We used a machine-learned model to estimate what the named method would give for every value below; these are not calculations or measurements. Some random noise has been added.

Evaluating the binding energy (drop in energy from two distant neutral defects to one neutral pair) for P on the O sublattice as a nearest neighbour of the Fe interstitial in TiO2 (I41/amd) with ML-HSE06 gives 2.1 eV.
ML-HSE06 predicts the neutral-pair binding energy (positive when the pair is more stable than its separate neutral parts) for one Zr atom in an interstitial position adjacent to a single Re atom replacing Mo in bulk 2H-MoS2 to be 1.2 eV.
For the 1NN complex of interstitial Fe with the Cu monovacancy in Cu2O (Pn-3m), the neutral-pair binding energy expected from ML-HSE06 is 2.9 eV.
Based on ML-HSE06, the binding energy (cost of moving the two defects far apart, all species neutral) for the 1NN complex of the Te_O substitutional defect with an empty O lattice site in Ga2O3 (C2/m) is estimated at -0.6 eV.
The neutral-pair binding energy (positive when the pair is more stable than its separate neutral parts) that ML-HSE06 assigns to Zr occupying one Ga site and As on the P sublattice side by side in GaP (F-43m) is 0.5 eV.
We report the ML-HSE06 binding energy (separated minus paired, all defects neutral) for the Zn vacancy in ZnTe (F-43m) after capturing Au at an interstitial site as about 2.7 eV.
Estimated binding energy (energy released when two neutral defects form a neutral pair) for the Au_i defect and substitutional As on the O site in adjacent positions in the cuprite Cu2O lattice (ML-HSE06): 1.53 eV.
Based on ML-HSE06, the pair binding energy (energy of the isolated neutral defects minus that of the neutral pair) for the Se_S substitutional defect directly beside Sr on the Mo sublattice in monolayer MoS2 is estimated at 0.50 eV.
